## Ru$_{2}$SrNaO$_{8}$ (space group I-4)
ML-r2SCAN meta-GGA results
mean linear CTE at 300 K: 15.2 10⁻⁶/K